Machine-learning estimates for materials that may not exist (not calculations):

When Nd5Pt2O12 (space group C2/m) is calculated with ML-r2SCAN, the plasma energy is 0.75 eV.
We ran ML-r2SCAN on SrIr2Ga5 (space group Immm) and found that its predicted band gap is 0.00 eV.
We ran ML-r2SCAN+D4 on Dy3NTe3(010) surface (space group Pnma) (remark: 4f levels left out) and found that its E_vac − E_VBM is 5.21 eV.
When TaTe3(11-1) surface (space group P21/m) is calculated with ML-r2SCAN+D4, the surface energy per unit area is 0.19 J/m².
We ran ML-r2SCAN+rVV10 on Fm-3m Cu(100) on P21/c TaON(100), fit 2 (remark: this method failed a lab check) and found that its ideal work of separation is 1.39 J/m².
When Na4PtHf4C6 (space group P2/m) is calculated with ML-HSE06, the predicted band gap is 0.00 eV.
When the (100) surface of YN (space group F-43m) (from the bulk band edges) is calculated with ML-r2SCAN, the E_vac − E_VBM is 3.36 eV.
We ran ML-PBEsol on CaCoO3 (space group R-3c) and found that its predicted band gap is 0.00 eV.
When Zn0.875Cd0.125Se/Hg0.3125Zn0.6875S0.6875Se0.3125 on GaAs(001) is calculated with ML-HSE06 + SOC (remark: this method failed a lab check), the conduction band discontinuity ΔEc (positive if higher in Hg0.3125Zn0.6875S0.6875Se0.3125) is -0.56 eV.
When In0.1875Al0.125Ga0.6875As/In0.6875Al0.3125As0.75Sb0.25 on GaSb(110) is calculated with ML-HSE06 + SOC (remark: this method failed a lab check), the conduction band discontinuity ΔEc (positive if higher in In0.6875Al0.3125As0.75Sb0.25) is 0.42 eV.
When CsN3Cl2O4 (space group P21/c) is calculated with ML-r2SCAN, the me* is 10.9 m0.
When Cs2LaAcSe4 (space group P21/m) is calculated with ML-r2SCAN+rVV10, the me* is 0.60 m0.